Estimates for ideal, clean interfaces

| crystal | functional | remark | ideal work of separation [J/m^2] |
|---|---|---|---|
| perovskite CaSnO3(100)/trigonal Si3N4(10-10) | ML-r2SCAN+rVV10 | - | 3.8 |
| Sn(100)/O-terminated PtCoO2(0001) stack | ML-r2SCAN+rVV10 | this method has passed no lab check, and failed one on pairs that react | 2.5 |
| cubic LaPd3(111)/orthorhombic SrCaSi(100) | ML-r2SCAN+rVV10 | this method failed a lab check: work of separation | 1.4 |
| cubic GaP(111)A/β-BaO2H2(001) | ML-r2SCAN+rVV10 | - | 1 |
| B2 HoRh(111)/orthorhombic SrHfO3(010) | ML-r2SCAN+rVV10 | this method failed a lab check: work of separation | 2 |
| cubic Fe(110)/rhombohedral KDyS2(10-14) | ML-r2SCAN+rVV10 | this method failed a lab check: work of separation | 1.6 |
| orthorhombic FeAl3Si2(001)/anti-ThCr2Si2-type Gd2BiO2(001) | ML-r2SCAN+rVV10 | - | 2.3 |
| Fm-3m Li3Sb(100) on Fd-3m Si(111) | ML-r2SCAN+rVV10 | - | 1.8 |
| tetragonal Hf3Ge(100)/monoclinic CoGe(110) | ML-r2SCAN+rVV10 | - | 4.1 |
| hexagonal ZrNi3(0001)/orthorhombic OsP2(010) | ML-r2SCAN+rVV10 | this method failed a lab check: work of separation | 3.4 |
| cubic HfN(100)/tetragonal CoSn2(100) | ML-r2SCAN+rVV10 | - | 1.6 |
| tetragonal CuAu(101)/orthorhombic NbB(001) | ML-r2SCAN+rVV10 | - | 3.5 |
| hexagonal Hf(10-11)/cubic RbF(100) | ML-r2SCAN+rVV10 | this method failed a lab check: work of separation | 0.8 |
| Ca(111) on KMgF3(110) (cubic perovskite structure) | ML-r2SCAN+rVV10 | this method failed a lab check: a work of adhesion's change between two substrates | 0.6 |
| cubic ThN(110)/cubic TiW(110) [bcc (110)] | ML-r2SCAN+rVV10 | - | 3.1 |
| Na(110) on LaInO3(100) (orthorhombic perovskite structure) | ML-r2SCAN+rVV10 | this method failed a lab check: a work of adhesion's change between two substrates | 1.2 |